TaB/3C-SiC(110) Schottky junction by ML-r2SCAN with HSE06 band edges (remark: this method failed a lab check) => electron barrier 0.62 eV
NdHg(100) on an YNbO4(010) substrate by ML-r2SCAN+rVV10 with HSE06 band edges (remark: this method failed a lab check; 4f levels left out) => electron barrier 0.55 eV
ZrRhTe4 in P21/m, #11 by ML-r2SCAN+rVV10 => estimated band gap 0.00 eV
HgRbAsS4 in P21/m, #11 by ML-r2SCAN+rVV10 (remark: without LO-TO splitting) => top optical phonon 444 cm⁻¹